CaGeSe glass (atomic ratio Ca:Ge:Se = 6:4:90) was studied in ML-r2SCAN+rVV10 (remark: a learned potential made the glass), where its Young's modulus equals 13.2 GPa.
Within ML-r2SCAN+rVV10, Hf14.1Al13.4La5.2Lu4.5O62.8 glass (remark: a learned potential made the glass) is found to have a Young's modulus of 128 GPa.
Within ML-r2SCAN+rVV10, GaAgAsSe glass (atomic ratio Ga:Ag:As:Se = 12:12:4:72) (remark: a learned potential made the glass) is found to have a Young's modulus of 23.7 GPa.
Within ML-r2SCAN+rVV10, Si23.6B7.8Ta3.9O57N7.8 glass (remark: a learned potential made the glass) is found to have a Young's modulus of 68 GPa.
WIrMoB glass (atomic ratio W:Ir:Mo:B = 57:9:8:26) was studied in ML-r2SCAN (remark: a learned potential made the glass; the modulus is about 15% above a fully relaxed glass's), where its Young's modulus equals 258 GPa.
CoTaAl glass (atomic ratio Co:Ta:Al = 76:17:7) was studied in ML-r2SCAN (remark: a learned potential made the glass; the modulus is about 15% above a fully relaxed glass's), where its Young's modulus equals 165 GPa.
Within ML-r2SCAN+rVV10, amorphous Si42P40Ba18 oxide (remark: a learned potential made the glass) is found to have a Young's modulus of 46.1 GPa.
Sn22.1Zn6.8Mg5.3In3.8O62 glass was studied in ML-r2SCAN+rVV10 (remark: a learned potential made the glass), where its Young's modulus equals 123 GPa.
Within ML-r2SCAN+rVV10, TaSiN glass (atomic ratio Ta:Si:N = 26:19:55, mass density 1.821 g cm⁻³) (remark: a learned potential made the glass) is found to have a Young's modulus of 127 GPa.
In30.3Si4.2Sn1.9W1.5O62.1 glass was studied in ML-r2SCAN+rVV10 (remark: a learned potential made the glass), where its Young's modulus equals 101 GPa.
Within ML-r2SCAN+rVV10, Si28Ba8.9Y5.5O26.5N31.1 glass (remark: a learned potential made the glass) is found to have a Young's modulus of 102 GPa.
amorphous B74W16Al10 oxide was studied in ML-r2SCAN+rVV10 (remark: a learned potential made the glass), where its Young's modulus equals 34.7 GPa.
amorphous Ga44In40Mg9Zn7 oxide was studied in ML-r2SCAN+rVV10 (remark: a learned potential made the glass), where its Young's modulus equals 111 GPa.
Te15.7Si8.3Nb8O68 glass was studied in ML-r2SCAN+rVV10 (remark: a learned potential made the glass), where its Young's modulus equals 56 GPa.
In24.5Sn7.2W4.3O64 glass was studied in ML-r2SCAN+rVV10 (remark: a learned potential made the glass), where its Young's modulus equals 102 GPa.
Within ML-r2SCAN+rVV10, TiZrTe glass (atomic ratio Ti:Zr:Te = 45:27:28) (remark: a learned potential made the glass) is found to have a Young's modulus of 80 GPa.